Estimated by a model fitted to DFT

At the estimated r2SCAN+rVV10 level, cubic TaN(100) on a hexagonal WB<sub>2</sub>(0001) substrate shows an ideal work of separation of 4.08 J/m².